# Approximate values from a learned model for materials that may not exist

Ca2HZn2Bi3 [P6_3/mmc]; ML-r²SCAN; intensity of the strongest infrared line 2213 km/mol
CrWO3 [P21/c]; ML-r2SCAN+U and HSE06; intensity of the strongest infrared line 727 km/mol